BeMgO4Si [Cmcm] by ML-DFT (r2SCAN) => bulk over shear modulus 1.69
GePt3 [Pnma] by ML-DFT (r2SCAN) => bulk over shear modulus 5.19
Li2ZnSiO4 [P21/c] by ML-DFT (r2SCAN) => bulk over shear modulus 1.87
HfCu9Zn2 [P4/mmm] by ML-DFT (r2SCAN) => bulk over shear modulus 3.07
PdRh4Zn5 [P4/mmm] by ML-DFT (r2SCAN) => bulk over shear modulus 2.41
CH7CuO9 [C2/c] by ML-r²SCAN+rVV10 => bulk over shear modulus 2.13
N3Y4 [R-3m] by ML-r²SCAN+rVV10 => bulk over shear modulus 1.82
GeMnSb2 [P4/nmm] by ML-r²SCAN+rVV10 => bulk over shear modulus 1.86
Mg2Ti2O5Cl2 [I4/mmm] by ML-r²SCAN+rVV10 => bulk over shear modulus 1.75
Sn2Te3Tl2 [C2/c] by ML-r²SCAN+rVV10 => bulk over shear modulus 2.02
TiNb4C4 [I4/m] by ML-DFT (r2SCAN) => bulk over shear modulus 1.51
Sr9Mg6Ga27Pt16 [R3] by ML-DFT (r2SCAN) => bulk over shear modulus 2.32
Al4NiPt [P4/mmm] by ML-DFT (r2SCAN) => bulk over shear modulus 2.74
Ag2GeK2S4 [Fddd] by ML-DFT (r2SCAN) => bulk over shear modulus 2.31
Ba2BeO7Si2 [P-42_1m] by ML-DFT (r2SCAN) => bulk over shear modulus 1.94
ZnPdO3 [Pbca] by ML-DFT (r2SCAN) => bulk over shear modulus 2.92